Values estimated by a neural network for possibly hypothetical materials

Calculations on the Ta4Co2PdTe12 homobilayer with ML-r2SCAN+rVV10 (remark: this method failed a lab check) yield an interfacial work of separation of 0.35 J/m^2.